Bi6WO12 (R-3), interstitial Bi, in the growth that favours it most / ML-r²SCAN with HSE06 band edges (remark: further charges may be stable) / defect formation enthalpy with the Fermi energy at midgap: 2.56 eV
(0001) La2YMg2 surface (R-3m, no. 166) / ML-DFT (PBEsol) / electron work function: 2.88 eV
Mg8Au2In (C2/m, no. 12) / ML-r2SCAN meta-GGA / bare plasma frequency ω_pl: 5.72 eV
AgRe/a-Al2O3 interface / ML-r2SCAN meta-GGA (remark: a learned potential made the glass) / unrelaxed work of separation: 0.61 J/m^2
Ca2SnGe3 (Cm, no. 8) / ML-r2SCAN meta-GGA / predicted band-gap energy: 0.00 eV
YW3 (Fm-3m), W migration by the vacancy mechanism, path: the easiest / ML-r²SCAN on a learned potential's paths / migration energy barrier: 1.85 eV
SrAl6SiC6 (P-3m1, no. 164), V_Sr defect / ML-r²SCAN with HSE06 band edges (remark: further charges may be stable) / acceptor ionization energy (0/-1): 0.02 eV
In0.125Ga0.875As0.8125P0.1875/AlGaAs (Al fraction 0.375) heterostructure on In0.125Ga0.875As(001) / ML-HSE06+SOC (remark: this method failed a lab check) / valence band offset E_v(In0.125Ga0.875As0.8125P0.1875) − E_v(Al0.375Ga0.625As): 0.15 eV
W host with Hg solute at T = 900 K / ML-r2SCAN meta-GGA / Gibbs free energy of grain boundary segregation: -1.72 eV
Zr2MoGe2 (C2/m, no. 12) / ML-r2SCAN meta-GGA / modulus of rigidity (G): 81 GPa
Y3Mo/a-HfSiO4 interface / ML-r2SCAN meta-GGA (remark: a learned potential made the glass; this method failed a lab check) / EWF: 3.70 eV
CoRhBi (P4/nmm, no. 129) / ML-PBEsol+SOC / room-temperature resistivity: 35.3 uOhm cm
amorphous Ge49As19Te32 / ML-r²SCAN with HSE06's shift (remark: a learned potential made the glass; this method failed a lab check) / predicted Tauc gap: 0.36 eV
Na3Li7Pu3Hf2S15 (P21/m, no. 11) / ML-r2SCAN meta-GGA / ε_∞: 6.40
Fe3CoPd (Cmmm, no. 65) / ML-r2SCAN meta-GGA / modulus of rigidity (G): 72 GPa
K2Sn2Ge2O7 (P-3m1) / ML-r2SCAN meta-GGA / valence-band hole effective mass: 1.66 m_e
(131) ThNiSe surface (P-1, no. 2) / ML-RPBE / H adsorption energy (RPBE): -0.55 eV
amorphous Sb25Zn26Si49 / ML-r²SCAN with HSE06's shift (remark: a learned potential made the glass; this method failed a lab check) / predicted Tauc gap: 0.88 eV
InGa3N4 (Pmc21, no. 26), temperature: 300 / ML-r2SCAN meta-GGA / r2SCAN-BTE orientationally averaged lattice thermal conductivity at room temperature in the isotopically pure limit: 92 W/m-K
P-3m1 PdTe2(0001) on Fm-3m Rb2S(110), fit 3 / ML-r²SCAN+rVV10 with HSE06 band edges (remark: this method failed a lab check) / electron barrier height: 1.83 eV
(100) ScZr6Se8 surface (Fm-3m, no. 225) / ML-r2SCAN meta-GGA / DFT-r2SCAN H2O adsorption energy: -0.86 eV
BaNb6O16 (Amm2, no. 38) / ML-r²SCANh / ε_∞: 5.32
orthorhombic Ta5B6(010)/cubic LiBr(100) / ML-r²SCAN+rVV10 with HSE06 band edges (remark: this method failed a lab check) / electron barrier height: 2.73 eV
Mg2Hg3S5 (I-4m2), neutral Mg vacancy, Mg-rich / ML-r²SCAN+rVV10 / E_form: 5.28 eV
Ca3UP4 (P2/c, no. 13), Al_Ca defect / ML-DD-RSH-CAM (remark: further charges may be stable) / donor level (+1/0) above E_v: 1.10 eV
amorphous Al68V32 oxide / ML-r2SCAN meta-GGA (remark: a learned potential made the glass) / zero-frequency dielectric constant: 11.8
film of cubic KMnF3(111) on trigonal SrGeTeO6(0001) / ML-r²SCAN+rVV10 (remark: this method failed a lab check) / interfacial work of separation: 0.88 J/m^2
Er2Zr2N3 (C2/m, no. 12), interstitial N (N_i) diffusion, path: the easiest / ML-r²SCAN on a learned potential's paths / migration energy barrier: 1.18 eV
ScSiTe3 (R-3), (01-12) surface / ML-RPBE / H adsorption energy (RPBE): 0.53 eV
Dy2Th2AlNi9Ge5 (P-3m1, no. 164) / ML-r2SCAN meta-GGA / modulus of rigidity (G): 51 GPa
AuInSnSe3 (P-1, no. 2) / ML-r²SCAN+rVV10 / ε(0): 27.2
(110) Sc2OsRh surface (Fm-3m, no. 225) / ML-r2SCAN meta-GGA / surface energy per unit area: 2.17 J/m^2